Machine-learning estimates, not calculations

With surrogate r2SCAN+rVV10, we obtain for hexagonal Co(10-10) on a hexagonal Zr(10-10) substrate a work of separation W_sep of 4.14 J m-2.
Calculations on hexagonal Be(0001) on a cubic YIr2(111) substrate with surrogate r2SCAN+rVV10 yield a work of separation W_sep of 3.33 J m-2.